P63/mmc TaS2(0001)/Fm-3m PbS(100) Schottky contact by ML-r2SCAN+rVV10 with HSE06 band edges (remark: this method failed a lab check) -> electron barrier 0.66 eV